Machine-learning estimates, not calculations

surrogate r2SCAN+rVV10 run on Hf₅Ge₃(101̄1)/zinc chromite (110) interface (remark: this method failed a lab check: work of separation) finished: ideal work of separation = 3.11 J m⁻²
surrogate r2SCAN+rVV10 run on Pt₃Sn(111)/molybdenum diboride (101̄4) (rhombohedral molybdenum diboride type) (remark: this method has passed no lab check, and failed one on pairs that react) finished: ideal work of separation = 3.45 J m⁻²